crystal	symmetry	functional	m$_{h}$* [m_0]
RbSrMnBr$_{5}$	C2/c	ML-r2SCAN+U+rVV10	5.0
Sr$_{3}$Cr$_{2}$O$_{6}$	R$\bar{3}$c	ML-r2SCAN+U	8.5
P$_{14}$H$_{26}$PdNb$_{6}$	P$\bar{1}$	ML-r2SCAN+rVV10	4.5
Cs$_{3}$Li$_{4}$LaZrF$_{15}$	P1	ML-r²SCAN	17.6
C$_{18}$H$_{12}$Br$_{2}$F$_{4}$N$_{2}$	P$\bar{1}$	ML-r2SCAN+rVV10	6.8
Cs$_{2}$CuMnF$_{6}$	I4/m	ML-r2SCAN+U	1.81
K$_{2}$CrP$_{2}$S$_{7}$	C2/m	ML-r2SCAN+rVV10	5.6
ZrCuCl6	C2/m	ML-r2SCAN+rVV10	6.0
Na$_{2}$BaZn$_{2}$S$_{4}$	C2/m	ML-r²SCAN	1.10
AgHg$_{3}$PO$_{6}$	R$\bar{3}$c	ML-r²SCAN	2.66
LiPaI$_{4}$Br$_{2}$	C2/m	ML-r2SCAN+rVV10	1.76
Mg$_{3}$CaSi$_{2}$	I$\bar{4}$	ML-r²SCAN	0.47
Ba$_{2}$PbUSe$_{6}$	C2/m	ML-r2SCAN+rVV10	1.01
C$_{8}$H$_{3}$Cl$_{3}$N$_{2}$O$_{2}$	P2$_{1}$/c	ML-r2SCAN+rVV10	5.7
V$_{4}$S$_{3}$O$_{18}$	Pnnm	ML-r2SCAN+U	9.7
BaZrH2Cl8	P-1	ML-r2SCAN+rVV10	4.6
Cs2PbPu3O12	I4/m	ML-r²SCAN	4.6
CsTl$_{2}$Br$_{3}$	Pnma	ML-r2SCAN+rVV10	1.69
Ba$_{8}$As$_{5}$Br	P4/mmm	ML-r2SCAN+rVV10	0.67
K3RbBa4Ga4Cl24	Fdd2	ML-r²SCAN	13.7
GaAsHBr	P3m1	ML-r2SCAN+rVV10	0.50
CsTbCaSe3	Cmcm	ML-r2SCAN+rVV10	0.92
Ag2CdI4	I-42m	ML-r2SCAN+rVV10	1.14
Rb$_{2}$Te$_{2}$	P$\bar{6}$2m	ML-r²SCAN	1.54